Hf on Zn's site in ZnAlSbTe (R3m) (in the growth that favours it most) was studied in ML-r2SCAN+rVV10 with HSE06 band edges (remark: further charges may be stable), where its defect formation enthalpy with the Fermi energy at midgap equals 2.69 eV.
the LiI5 (023) surface (No. 63) was studied in ML-r2SCAN+rVV10, where its E_surf equals 0.16 J m-2.
Within ML-r2SCAN+rVV10 with HSE06 band edges, the V(110)–1L-ZrSe2 interface (remark: this method failed a lab check) is found to have an n-type Schottky barrier of 0.38 eV.
Within ML-r2SCAN+rVV10, the Ga(010)/Ta2C(0001) interface (remark: this method failed a lab check) is found to have a work of separation W_sep of 3.71 J m-2.
the interface of Ga0.625In0.375As with In0.8125Ga0.1875As0.5P0.5, coherently strained to (001)-oriented In0.625Al0.375As was studied in ML-HSE06 with spin–orbit coupling (remark: this method failed a lab check), where its valence band step from In0.8125Ga0.1875As0.5P0.5 to In0.375Ga0.625As equals 0.26 eV.
Within ML-r2SCAN, quasi-harmonic to first order, YSc3O6 (No. 206) is found to have a r²SCAN orientation-averaged coefficient of linear thermal expansion at 300 K of 7.1 ppm/K.
Paired S-on-K and K-on-S antisites in beta-K2SO4 (charge: 0) was studied in ML-r2SCAN+U, where its energy cost of swapping two nearby atoms equals 4.92 eV.
SnMn7Ca24O32 (No. 69) was studied in ML-DFT (r2SCAN), where its formation energy per atom equals -2.84 eV per atom.
the CoSi2(110)–1L-ZrS2 interface was studied in ML-r2SCAN+rVV10, where its Wad (unrelaxed) equals 0.78 J m-2.
HgGd2S4 (No. 122) (at 300 K) was studied in ML-DFT (r2SCAN), where its monoisotopic lattice thermal conductivity equals 0.92 W/m-K.
The (110) surface of BO (Pnnm) was studied in ML-r2SCAN+rVV10, where its E_surf equals 0.25 J m-2.
Ga5Nb2SrP4Se18 (No. 7) was studied in ML-hybrid DFT (HSE06), where its predicted Eg equals 1.37 eV.
the EuCa3O4 (10-17) surface (No. 166) was studied in ML-DFT (r2SCAN), where its ionization energy equals 1.90 eV.
Within ML-r2SCAN+rVV10, glassy B68N11H21 (ρ = 1.861 g/cm³) (remark: a learned potential made the glass) is found to have an energy of formation of -0.10 eV per atom.
WNaO3 (No. 161) was studied in ML-DFT (r2SCAN), where its bulk modulus B equals 161 GPa.
NbSn2/diamond(001) was studied in ML-DFT (r2SCAN), where its γ_int equals 4.30 J m-2.
the Ni(111)/corundum-type Ga2O3(0001) interface was studied in ML-r2SCAN+rVV10 (remark: this method failed a lab check), where its work of separation W_sep equals 1.48 J m-2.
the GdGaO3 (01-12) surface (No. 152) was studied in ML-DFT (r2SCAN), where its ionization energy equals 6.13 eV.
Within ML-DFT (r2SCAN), Hg3Rh5Fe2Mn2 (No. 47) is found to have a bulk modulus B of 140 GPa.
Within ML-DFT (r2SCAN), In2GeTe (I-42d) is found to have an isotopically pure average lattice thermal conductivity at 300 K (r2SCAN, BTE) of 5.6 W/m-K.
Within an ML model of a dielectric-dependent hybrid with spin–orbit coupling, the interface of LaScO3 with PbTi0.5Hf0.5O3, coherently strained to (001)-oriented CaSnO3 (remark: this method failed a lab check) is found to have a valence band step from PbHf0.5Ti0.5O3 to LaScO3 of -0.97 eV.
amorphous SiO2/HfO2 with an oxide layer of 50% Ca and 50% Mo was studied in ML-DFT (r2SCAN) (remark: a learned potential made the glass; this method failed a lab check; the HfO2 is largely crystalline), where its Vt shift equals -0.518 V.
Within ML-RPBE, the YHf2MnSi2Ni4 (10-14) surface (No. 160) is found to have a hydrogen adsorption energy calculated with the RPBE functional of -0.80 eV.
Br in Pt at 800 K was studied in ML-DFT (r2SCAN), where its segregation free energy at grain boundaries (ΔF_seg) equals -0.94 eV.
amorphous Lu0.9Ti0.1O1.55 on monolayer WSe2 was studied in ML-r2SCAN with hybrid band edges (remark: a learned potential made the glass; this method failed a lab check), where its conduction band step from WSe2 to Lu0.9Ti0.1O1.55 equals 2.37 eV.
glassy In12Sb22Se66 was studied in ML-DFT (r2SCAN) (remark: a learned potential made the glass), where its εs equals 24.6.
Within ML-r2SCAN with HSE06 band edges, In on Cd's site in Na14Cd2O9 (P-3) (in the growth that favours it most) (remark: further charges may be stable) is found to have a defect formation enthalpy with the Fermi energy at midgap of -0.60 eV.
SrInAsO (P63mc) was studied in ML-DFT (r2SCAN), where its high-frequency relative permittivity equals 7.00.
Within ML-r2SCAN+U, RuLi2O3 (No. 12) is found to have a valence-band hole effective mass of 6.3 m_0.
Within ML-hybrid DFT (HSE06), Ni3ZrO5 (Cm) is found to have a predicted Eg of 4.01 eV.
ZnIr3Ru2 (No. 123) was studied in ML-DFT (r2SCAN), where its predicted Eg equals 0.00 eV.
MgY/3C-SiC(110) was studied in ML-r2SCAN with HSE06 band edges (remark: this method failed a lab check), where its n-type Schottky barrier equals 0.62 eV.